CoAl(110) on a LaAlO₃(112̄0) substrate by ML-r2SCAN+rVV10 with HSE06 band edges → Schottky barrier height for electrons 1.56 eV
Cu₅Pd₆Ta (Cmmm), (131)-oriented surface by ML-r2SCAN → work function 4.81 eV
amorphous Ni89Ca11 oxynitride with 44% N by ML-r2SCAN+rVV10 (remark: a learned potential made the glass) → E_form -0.63 eV atom⁻¹
Zr₀.₆₈Ti₀.₂Al₀.₁₂O₁.₉₄ glass by ML-r2SCAN with HSE06's shift (remark: a learned potential made the glass; this method failed a lab check) → estimated optical band gap Eg from the Tauc plot 4.43 eV